Surrogate-model predictions

{"compound": "cubic Pd3Sn(111)/cubic TiIr3(111) interface", "method": "ML-predicted r2SCAN+rVV10", "work of separation [J m-2]": 4.22}